These calculated values have been blurred a little, so none is exact

Formula; Case; Functional; Remark; Complex binding energy, Si_Hf(0) + v_Hf(0) → Si_Hf–v_Hf(0) [eV]
monoclinic HfO2; Si at a site normally held by Hf and the Hf vacancy side by side; approximate HSE06; "the host may rearrange around Si_Hf–v_Hf(0); Si_Hf–v_Hf can rearrange into a lower defect; the host may rearrange around v_Hf(0)"; 1.18